Estimates from a network trained on simulations for possibly hypothetical materials (not calculations):

We ran ML-r2SCAN with HSE06 band edges on the AlGaN$_2$(10$\bar{1}$0)–WNi$_4$ interface (remark: this method failed a lab check) and found that its φ$_{Bn}$ is 2.03 eV.
When a-Te-Ga-Se-Ge (21 at.% Ga, 13 at.% Se and 6 at.% Ge, balance Te) is calculated with ML-r2SCAN+D3 (remark: a learned potential made the glass), the predicted bandgap without tail states is 1.04 eV.
We ran ML-r2SCAN with hybrid band edges on a-Y$_{0.8}$Sc$_{0.2}$Te$_{1.09}$N$_{0.27}$ deposited on InGaAs$_2$ (remark: a learned potential made the glass; this method failed a lab check) and found that its band offset CBM(Y$_{0.8}$Sc$_{0.2}$Te$_{1.09}$N$_{0.27}$) − CBM(InGaAs$_2$) is 1.73 eV.
When CaCu$_4$Ni$_6$Ge$_3$Au$_{12}$ (P$\bar{4}$m2) is calculated with ML-r²SCAN, the intraband plasma frequency is 4.07 eV.
When a (01$\bar{1}$8) slab of BaNi$_2$O$_4$ (R$\bar{3}$) is calculated with ML-r2SCAN+rVV10, the surface energy σ is 0.96 J/m^2.
When hafnium on the iron site in LiFeGeO$_4$ (C222$_1$) is calculated with ML-DD-RSH-CAM (remark: further charges may be stable), the (0/1−) acceptor level above the valence band is 6.09 eV.
We ran ML-r²SCAN on Rb4NpF10 (I4/m) (remark: without LO-TO splitting) and found that its highest phonon wavenumber at q = 0 (without LO–TO splitting) is 505 cm^-1.
We ran ML-r2SCAN+rVV10 on a (1 1 $\bar{1}$) slab of In$_2$AlPS$_3$ (Cm) and found that its surface energy σ is 0.64 J/m^2.